# Output of a DFT surrogate for real and hypothetical materials (not first-principles results)

C2/m Nb2Se(100) on Ibam Ba2ZnBi2(010) by ML-r2SCAN+rVV10 with HSE06 band edges (remark: this method failed a lab check) -> electron barrier 0.3 eV
orthorhombic Ni3B(001)/wurtz-stannite Cu2CdSiS4(110) contact by ML-r2SCAN+rVV10 with HSE06 band edges (remark: this method failed a lab check) -> electron barrier 1.2 eV
rutile IrO2(101)/cubic GaSb(110) contact by ML-r2SCAN+rVV10 with HSE06 band edges (remark: this method failed a lab check) -> electron barrier 0.5 eV
fcc Pd(110)/M'-GdTaO4(001) contact, coincidence cell 2 by ML-r2SCAN+rVV10 with HSE06 band edges (remark: this method failed a lab check; 4f levels left out) -> electron barrier 1.9 eV
α-Al(110)/orthorhombic NaAlF4(010) contact by ML-r2SCAN+rVV10 with HSE06 band edges (remark: this method failed a lab check) -> electron barrier 2.5 eV
Fm-3m Rh2P(110) on R-3m BaTiF6(11-20) by ML-r2SCAN+rVV10 with HSE06 band edges (remark: this method failed a lab check) -> electron barrier 0.7 eV
cubic HfN(100)/rock-salt MgO(100) contact, coincidence cell 2 by ML-r2SCAN+rVV10 with HSE06 band edges (remark: this method failed a lab check) -> electron barrier 1.7 eV
tetragonal HfSiS(001)/hexagonal InN(0001)A contact by ML-r2SCAN+rVV10 with HSE06 band edges (remark: this method failed a lab check) -> electron barrier -0.8 eV
Pm-3m ErMg(111) on Fm-3m PbSe(111) by ML-r2SCAN+rVV10 with HSE06 band edges (remark: this method failed a lab check; 4f levels left out) -> electron barrier -0.4 eV
body-centered tetragonal In(101)/Nd4Ti3O12(01-12) (R-3) contact by ML-r2SCAN+rVV10 with HSE06 band edges (remark: this method failed a lab check; 4f levels left out) -> electron barrier 1.0 eV
bcc Cs(111)/orthorhombic ScAlO3(110) contact, coincidence cell 2 by ML-r2SCAN+rVV10 with HSE06 band edges (remark: this method failed a lab check) -> electron barrier 1.7 eV
orthorhombic NiGe(101)/cubic CaO(100) contact by ML-r2SCAN+rVV10 with HSE06 band edges (remark: this method failed a lab check) -> electron barrier 2.4 eV
hexagonal NiSb(10-10)/hexagonal BaAgSb(10-12) contact by ML-r2SCAN+rVV10 with HSE06 band edges (remark: this method failed a lab check) -> electron barrier 0.5 eV
cubic Ir(110)/cubic SrS(100) contact by ML-r2SCAN+rVV10 with HSE06 band edges (remark: this method failed a lab check) -> electron barrier 1.0 eV
rock-salt ThP(100)/trirutile MgSb2O6(100) contact by ML-r2SCAN+rVV10 with HSE06 band edges (remark: this method failed a lab check) -> electron barrier -0.3 eV
orthorhombic PtGe(001)/monoclinic Y2MoO6(010) contact by ML-r2SCAN+rVV10 with HSE06 band edges (remark: this method failed a lab check) -> electron barrier 0.3 eV